1. Sr<sub>2</sub>PoTe in No. 129: ML-r2SCAN meta-GGA modulus of elasticity in shear 19.1 GPa
2. CdAlGaS<sub>4</sub> in No. 82: ML-r2SCAN+rVV10 modulus of elasticity in shear 22.8 GPa
3. TaNi2Ir in Amm2: ML-r2SCAN meta-GGA electron-phonon resistivity at 300 K 30.3 μΩ-cm
4. amorphous Si<sub>0.9</sub>Al<sub>0.1</sub>O<sub>0.876</sub>N<sub>0.716</sub>: ML-r2SCAN with HSE06's shift (remark: a learned potential made the glass; this method failed a lab check) estimated Tauc band gap 5.29 eV
5. C<sub>19</sub>H<sub>13</sub>N in No. 15, N<sub>i</sub> center: ML-r2SCAN+rVV10 with HSE06 band edges (remark: further charges may be stable) ε(0/+) − E<sub>v</sub> 0.56 eV
6. ORhGe<sub>2</sub> in No. 71, neutral V<sub>Ge</sub> center, Ge-rich: ML-r2SCAN meta-GGA E<sub>form</sub> 0.79 eV
7. Mn<sub>17</sub>Ga<sub>3</sub>Cu<sub>6</sub>Se<sub>8</sub>S<sub>24</sub> in No. 149: ML-r2SCAN meta-GGA plasma energy ħω_p 1.20 eV
8. Ba<sub>5</sub>Sr<sub>6</sub>MgIn<sub>10</sub>Sn<sub>3</sub> in No. 12: ML-r2SCAN meta-GGA modulus of elasticity in shear 19.5 GPa
9. Ca3Be2Si6As4P6 in P-1, (02-1) surface: ML-r2SCAN+rVV10 γ<sub>surf</sub> 0.93 J/m^2
10. FeGaGe<sub>2</sub> in No. 139, (103) facet: ML-r2SCAN meta-GGA work function 4.40 eV
11. ordered Sr<sub>0.75</sub>Ca<sub>0.25</sub>I<sub>2</sub> in No. 166: ML-r2SCAN+rVV10 estimated energy gap 3.95 eV
12. Cs<sub>2</sub>PaUS<sub>6</sub> in No. 9, (310) facet: ML-r2SCAN meta-GGA ionization potential 4.87 eV
13. DyYLuCrO<sub>6</sub> in No. 1, (001) facet, from the bulk band edges: ML-HSE06 hybrid DFT (remark: 4f levels left out) ionization potential 5.12 eV
14. IrPt<sub>3</sub>Au<sub>4</sub> in No. 139: ML-r2SCAN meta-GGA estimated energy gap 0.00 eV
15. Ru<sub>2</sub>IrO<sub>7</sub> in No. 18: ML-r2SCAN, from the Fermi surface direction-averaged plasma frequency 1.46 eV
16. Be<sub>2</sub>GeON<sub>2</sub> in No. 5, F<sub>O</sub> center: an ML model of the study of a defect (r2SCAN, against HSE06's band edges) (remark: further charges may be stable) defect formation energy E<sub>f</sub> (E<sub>F</sub> at midgap, most favorable chemical potentials) 1.28 eV
17. La<sub>12</sub>ZrIn<sub>3</sub> in No. 86, (Zr_La + La_Zr) defect complex, charge: 0: ML-r2SCAN meta-GGA formation energy of a pair of neighbouring anti-site defects 0.20 eV
18. La4AlGaSi4 in R-3m: ML-r2SCAN meta-GGA estimated energy gap 0.00 eV
19. amorphous Al47Ag42La11 oxynitride with 38% N: ML-r2SCAN+rVV10 (remark: a learned potential made the glass) Young modulus 103 GPa
20. SrMgP3O2N5 in P21/c, Mg on Sr's site, in the growth that favours it most: ML-r2SCAN with HSE06 band edges (remark: further charges may be stable) formation energy with the Fermi level at midgap 1.16 eV
21. TbSF in No. 129, V<sub>S</sub> center, under the most favorable growth conditions for the defect: ML-r2SCAN with HSE06 band edges (remark: further charges may be stable) formation energy with the Fermi level at midgap -0.80 eV
22. Ca2ThVO6 in C2/m: ML-r2SCAN+U modulus of elasticity in shear 66 GPa
23. weberite-type Ag<sub>2</sub>MgInF<sub>7</sub>, neutral V<sub>Ag</sub> center, Ag-rich: ML-r2SCAN meta-GGA E<sub>form</sub> 0.95 eV
24. AuSiAsS in No. 160, H<sub>i</sub> center: an ML model of the study of a defect (r2SCAN, against HSE06's band edges) (remark: further charges may be stable) defect formation energy E<sub>f</sub> (E<sub>F</sub> at midgap, most favorable chemical potentials) 1.46 eV